Surrogate-model predictions

surrogate r2SCAN+rVV10 run on α-NdB3O6(10-1) on an orthorhombic Sr2Sn(001) substrate finished: work of separation = 0.92 J/m²
surrogate r2SCAN+rVV10 run on face-centered cubic Rh(110) on an orthorhombic CaTi2O4(021) substrate finished: work of separation = 3.98 J/m²
surrogate r2SCAN+rVV10 run on P4/mbm Mo3B2(110) on F-43m BP(111)B (remark: this method failed a lab check: work of separation) finished: work of separation = 3.22 J/m²
surrogate r2SCAN+rVV10 run on tetragonal TaO2(100) on a Nowotny–Juza LiZnN(100) substrate (remark: this method failed a lab check: work of separation) finished: work of separation = 0.95 J/m²